{"formula": "Y2MgGeO6", "sg": "P21/c", "case": "V(Ge) center", "xc": "ML-HSE06", "remark": "further charges may be stable", "transition level above valence band (+1/0) [eV]": 1.51}
{"formula": "MgAl2SiN4", "sg": "I-42m", "case": "Ni(Mg) center", "xc": "ML-r²SCAN with HSE06 band edges", "remark": "further charges may be stable", "transition level above valence band (+1/0) [eV]": 1.45}
{"formula": "barium molybdate(VI)", "sg": "I41/a", "case": "Cl(O) center", "xc": "ML-r²SCAN with HSE06 band edges", "remark": "further charges may be stable", "transition level above valence band (+1/0) [eV]": 3.66}
{"formula": "zinc molybdenum oxide (ZnMo2O7)", "sg": "P21", "case": "Al(Zn) center", "xc": "ML-r²SCAN with HSE06 band edges", "remark": "further charges may be stable", "transition level above valence band (+1/0) [eV]": 3.70}
{"formula": "arsenic anhydride", "sg": "Pnma", "case": "Cl(O) center", "xc": "ML-r²SCAN+rVV10 with HSE06 band edges", "remark": "further charges may be stable", "transition level above valence band (+1/0) [eV]": 3.38}
{"formula": "copper vanadium sulfide (Cu3VS4)", "sg": "P-43m", "case": "F(S) center", "xc": "ML-r²SCAN with HSE06 band edges", "remark": "further charges may be stable", "transition level above valence band (+1/0) [eV]": 0.66}
{"formula": "ordered Sc2Se0.5S2.5", "sg": "C2/m", "case": "Cr(Sc) center", "xc": "ML-DD-RSH-CAM", "remark": "further charges may be stable", "transition level above valence band (+1/0) [eV]": 0.04}
{"formula": "SrBiO2Br", "sg": "Cmcm", "case": "Pb(Bi) center", "xc": "ML-HSE06", "remark": "further charges may be stable", "transition level above valence band (+1/0) [eV]": 0.69}
{"formula": "GaAlP2", "sg": "Pna21", "case": "P vacancy", "xc": "ML-DD-RSH-CAM", "remark": "further charges may be stable", "transition level above valence band (+1/0) [eV]": 1.49}
{"formula": "mercury phosphide (HgP4)", "sg": "P41212", "case": "Te(P) center", "xc": "ML-HSE06", "remark": "further charges may be stable", "transition level above valence band (+1/0) [eV]": 1.18}
{"formula": "CaGe2O5", "sg": "P-1", "case": "Cr on Ge's site", "xc": "ML-r²SCAN with HSE06 band edges", "remark": "further charges may be stable", "transition level above valence band (+1/0) [eV]": 1.87}
{"formula": "Ag2Sc2TeSe3", "sg": "C2", "case": "Sc(Ag) center", "xc": "ML-HSE06", "remark": "further charges may be stable", "transition level above valence band (+1/0) [eV]": 1.51}